# A fitted model's guesses for real and hypothetical materials (not first-principles results)

[ML-r2SCAN+U+rVV10] VCs₂Br₄Cl₂ in C2/m, no. 12: average electron effective mass = 5.2 m_0
[ML-r2SCAN+U] Pu₂CsCl₇ in Cmmm, no. 65: average electron effective mass = 14.5 m_0
[ML-r2SCAN+U] As₃Co₂VP₆O₂₄ in P1, no. 1: average electron effective mass = 13.4 m_0
[ML-r2SCAN+rVV10] MgMoI4 in C2/m: average electron effective mass = 1.18 m_0
[ML-r2SCAN+U] Mg₂K₄Fr₂O₅ in C2/m, no. 12: average electron effective mass = 0.37 m_0
[ML-r2SCAN+rVV10] PaIn₂Br₆ in P2₁/c, no. 14: average electron effective mass = 19.4 m_0
[ML-r2SCAN+rVV10] Sn₂MgTe₃ in Pmc2₁, no. 26: average electron effective mass = 0.29 m_0
[ML-r2SCAN meta-GGA] Zr3SnO8 in Pmmm: average electron effective mass = 0.56 m_0
[ML-r2SCAN+rVV10] Ge12H20S2O in P21: average electron effective mass = 1.38 m_0
[ML-r2SCAN meta-GGA] CuCs₂F₄ in Cmce, no. 64: average electron effective mass = 11.6 m_0
[ML-r2SCAN+rVV10] BaNa₂O₂ in P-3m1, no. 164: average electron effective mass = 0.50 m_0
[ML-r2SCAN meta-GGA] Ba3SrSi2 in Ibam: average electron effective mass = 0.266 m_0